Estimated by a model fitted to DFT

When a nearest-neighbor pair of substitutional Mo on the In sublattice and Be in place of one In atom in bixbyite In2O3 is calculated with surrogate HSE06, the energy released by the reaction Be_In(-1) + Mo_In(+2) → Be_In–Mo_In(+1) is 1.04 eV.
We ran estimated HSE06 on the Ga_O-F_i complex in B4 ZnO and found that its pair binding energy for a Fermi level at the conduction band's bottom is 0.17 eV.